Estimates, from a fitted model

Slide 4: Ni7As2S12 at a glance
ML-estimated modulus of compression: 60 GPa
Slide 4: Ti2La2S7 at a glance
ML-estimated room-temperature thermal conductivity: 2.12 W/(m K)
Slide 4: As2Se at a glance
ML-estimated electron effective mass: 0.328 free electron masses
Slide 4: Ti2Sm2S7 at a glance
ML-estimated high-frequency relative permittivity: 11.1
Slide 4: Ag11Ca at a glance
ML-estimated formation enthalpy: -0.06 eV atom⁻¹
Slide 4: Si0.1Sn0.9 at a glance
ML-estimated C11: 64 gigapascals
Slide 4: K0.44Cs0.56Cl at a glance
ML-estimated melting point T_m: 959 K
Slide 4: Rb0.7Ni0.97V1.3F6 at a glance
ML-estimated band gap: 2.3 electron volts
Slide 4: Ba2Ca9Ti7MoO27 at a glance
ML-estimated formation enthalpy: -3.32 eV atom⁻¹
Slide 4: Ta3Si at a glance
ML-estimated specific resistance: 120 μΩ cm
Slide 4: Ta2Ca3O8 at a glance
ML-estimated melting point T_m: 1683 K
Slide 4: CoKCO3F at a glance
ML-estimated highest phonon frequency: 1300 cm⁻¹